Learned estimates of DFT results for known or invented materials (not simulated directly)

Compound & Space group & Case & Theory & Remark & Result \\
\hline
intermetallic ScCo2Al & No. 51 & - & ML-r2SCAN & - & bare plasma frequency ω_pl 3.01 eV \\
calcium magnesium telluride (Ca3MgTe4) & No. 215 & temperature: 300 & ML-r2SCAN & - & κ_L (avg., isotopically pure, 300 K, r2SCAN-BTE) 2.32 W/m·K \\
lanthanum tantalum oxynitride glass (La0.8Ta0.2O1.504N0.131) & - & - & ML-r2SCAN+rVV10 & a learned potential made the glass & ρ 6.73 g/cc \\
Sc15Ni3B35Pt2 & No. 160 & - & ML-r2SCAN & - & shear modulus 180 GPa \\
potassium mercury selenide (K6HgSe4) & No. 186 & native Hg interstitial (Hg_i), defect formation energy minimized over growth conditions & ML-r2SCAN+rVV10 with HSE06 band edges & further charges may be stable & defect formation enthalpy with the Fermi energy at midgap 1.08 eV \\
Rb4Li5(LaO3)3 & C2/c & - & ML-r2SCAN & - & low-frequency dielectric constant 16.6 \\
iron iridium molybdenum oxide (FeIrMoO6) & No. 102 & - & ML-HSE06 & - & high-frequency dielectric constant ε_∞ 10.4 \\
francium mercury fluoride (FrHgF4) & No. 15 & - & ML-r2SCAN & - & effective mass of a hole (m*_h) 6.4 m_e \\
Cd2SeTe(110) covered by Ta3Au & - & - & ML-r2SCAN & - & interfacial energy per unit area (γ_int) 0.93 J m-2 \\
potassium palladium telluride (K2PdTe2) & No. 71 & interstitial H (H_i) & an ML model of the study of a defect (r2SCAN+rVV10, against HSE06's band edges) & further charges may be stable & defect formation energy at mid-gap under the most favorable growth conditions 1.73 eV \\
magnesium zirconium arsenide (MgZrAs2) & No. 122 & Zr-site Hf (Hf_Zr) & an ML model of the study of a defect (r2SCAN, against HSE06's band edges) & further charges may be stable & defect formation energy at mid-gap under the most favorable growth conditions 0.28 eV \\
Ti2Ga3 on Si(110) & - & - & ML-r2SCAN & - & interfacial energy per unit area (γ_int) 0.67 J m-2 \\